Machine-learning estimates, not calculations

| formula | space group | case | method | result |
|---|---|---|---|---|
| monoclinic HfO2 | - | Ti_Hf-Cu_i pair | estimated HSE06 | complex binding energy with E_F at the host's own trapped hole's level 0.32 eV |
| SiC | P63mc | N migration by the vacancy mechanism, 4H, on C's site, paired with a vacancy of C, charge +3 | ML-estimated HSE06 | hopping barrier for long-range diffusion 4.39 eV |